Output of a DFT surrogate (not first-principles results)

Pr2Cr4Ge7C (space group P63/mmc), (10-11) surface; ML-r2SCAN; surface energy per unit area: 1.16 J m-2
Sn3Cu2Al13Sr5(111) slab (space group No. 225); ML-r2SCAN; surface energy per unit area: 0.69 J m-2
TiHf2Ge2(201) slab (space group No. 127); ML-PBEsol; surface energy per unit area: 1.99 J m-2
Al2BeY2O7(102) slab (space group No. 113); ML-r2SCAN; surface energy per unit area: 1.43 J m-2
ZrSn(20-23) slab (space group No. 187); ML-r2SCAN; surface energy per unit area: 1.11 J m-2
Cu10Zn2Sb4S13 (space group I-42m), (110) surface; ML-r2SCAN+rVV10; surface energy per unit area: 0.53 J m-2
PtAgS(121) slab (space group No. 62); ML-r2SCAN; surface energy per unit area: 0.61 J m-2
Hf3Te(310) slab (space group No. 221); ML-r2SCAN; surface energy per unit area: 1.14 J m-2